Rough figures, taken from calculations and perturbed at random.

Note that the approximate HSE06 with spin–orbit coupling conduction-band edge of Al₀.₅Ga₀.₅As₀.₅Sb₀.₅ above that of GaSb for GaSb/Al0.5Ga0.5As0.5Sb0.5 on GaSb(110) is -0.52 eV.
The conduction-band edge of Cd₀.₈₇₅Mg₀.₁₂₅S₀.₄₃₇₅Se₀.₃₇₅Te₀.₁₈₇₅ above that of Hg₀.₃₇₅Zn₀.₂₅Mg₀.₃₇₅S₀.₃₇₅Se₀.₁₂₅Te₀.₅ that approximate HSE06 with spin–orbit coupling assigns to the Hg₀.₃₇₅Zn₀.₂₅Mg₀.₃₇₅S₀.₃₇₅Se₀.₁₂₅Te₀.₅/Cd₀.₈₇₅Mg₀.₁₂₅S₀.₄₃₇₅Se₀.₃₇₅Te₀.₁₈₇₅ heterojunction, strained to GaSb (001) is 0.0 eV.
In this work, the conduction-band edge of In₀.₆₂₅Ga₀.₃₇₅P above that of In₀.₁₂₅Al₀.₀₆₂₅Ga₀.₈₁₂₅As for the In₀.₁₂₅Al₀.₀₆₂₅Ga₀.₈₁₂₅As/InₓGa₁₋ₓP (x = 0.625) heterojunction, strained to GaAs (001) at the approximate HSE06 with spin–orbit coupling level is about -0.03 eV.
System: the InP/In₀.₇₅Ga₀.₂₅As₀.₁₈₇₅P₀.₈₁₂₅ heterojunction, strained to InP (110); functional: approximate HSE06 with spin–orbit coupling; conduction-band edge of In₀.₇₅Ga₀.₂₅As₀.₁₈₇₅P₀.₈₁₂₅ above that of InP: -0.01 eV.
Property: conduction-band edge of La₀.₅Y₀.₅ScO₃ above that of PbTiO₃; system: the PbTiO₃/LaₓY₁₋ₓScO₃ (x = 0.5) heterojunction, strained to La₀.₅Y₀.₅ScO₃ (001) (remark: this method failed a lab check: barrier for electrons); approximate dielectric-dependent hybrid with spin–orbit coupling value: 2.8 eV.
Note on the GaP/In₀.₁₂₅Al₀.₁₂₅Ga₀.₇₅P heterojunction, strained to GaP (001): conduction-band edge of In₀.₁₂₅Al₀.₁₂₅Ga₀.₇₅P above that of GaP with approximate HSE06 with spin–orbit coupling is -0.06 eV.
For a system consisting of the In₀.₈₁₂₅Al₀.₁₈₇₅As₀.₆₈₇₅P₀.₃₁₂₅/InAs heterojunction, strained to InAs (001), the approximate HSE06 with spin–orbit coupling conduction-band edge of InAs above that of In₀.₈₁₂₅Al₀.₁₈₇₅As₀.₆₈₇₅P₀.₃₁₂₅ is about -0.3 eV.
For the Cd₀.₁₈₇₅Mg₀.₈₁₂₅S₀.₅Te₀.₅/GaP₁₋ₓSbₓ (x = 0.875) heterojunction, strained to GaP₀.₁₂₅Sb₀.₈₇₅ (110) (remark: this method failed a lab check: barrier for electrons), the conduction-band edge of GaP₀.₁₂₅Sb₀.₈₇₅ above that of Cd₀.₁₈₇₅Mg₀.₈₁₂₅S₀.₅Te₀.₅ at the approximate HSE06 with spin–orbit coupling level of theory is -0.08 eV.
The conduction-band edge of In₀.₉₃₇₅Al₀.₀₆₂₅P above that of In₀.₆₂₅Ga₀.₃₇₅As for the InₓGa₁₋ₓAs (x = 0.625)/InₓAl₁₋ₓP (x = 0.9375) heterojunction, strained to InP (001), according to approximate HSE06 with spin–orbit coupling, is about 0.43 eV.
Using approximate HSE06 with spin–orbit coupling, we find that the conduction-band edge of In₀.₀₆₂₅Al₀.₉₃₇₅As₀.₉₃₇₅Sb₀.₀₆₂₅ above that of GaAs for the GaAs/In₀.₀₆₂₅Al₀.₉₃₇₅As₀.₉₃₇₅Sb₀.₀₆₂₅ heterojunction, strained to GaAs (001) is about 0.24 eV.
Density functional theory with approximate HSE06 with spin–orbit coupling puts the conduction-band edge of ZnS₀.₁₂₅Se₀.₈₁₂₅Te₀.₀₆₂₅ above that of Zn₀.₆₂₅Mg₀.₃₇₅S₀.₁₂₅Se₀.₈₇₅ for the Zn₀.₆₂₅Mg₀.₃₇₅S₀.₁₂₅Se₀.₈₇₅/ZnS₀.₁₂₅Se₀.₈₁₂₅Te₀.₀₆₂₅ heterojunction, strained to GaAs (001) at about -0.26 eV.
With the approximate HSE06 with spin–orbit coupling functional, the conduction-band edge of Hg₀.₂₅Zn₀.₅Cd₀.₂₅S above that of Si₀.₀₉₃₇₅Ge₀.₉₀₆₂₅ for the Si₁₋ₓGeₓ (x = 0.90625)/Hg₀.₂₅Zn₀.₅Cd₀.₂₅S heterojunction, strained to GaAs (110) (remark: this method failed a lab check: barrier for electrons) works out to about -0.32 eV.
The table lists the approximate HSE06 with spin–orbit coupling conduction-band edge of GaAs above that of Al₀.₈₁₂₅Ga₀.₁₈₇₅P for the AlₓGa₁₋ₓP (x = 0.8125)/GaAs heterojunction, strained to GaAs (001) as 0.45 eV.
For GaAs0.8125P0.1875/GaAs0.4375P0.5625 on GaAs(110), the conduction-band edge of GaAs₀.₄₃₇₅P₀.₅₆₂₅ above that of GaAs₀.₈₁₂₅P₀.₁₈₇₅ expected from approximate HSE06 with spin–orbit coupling is about 0.3 eV.
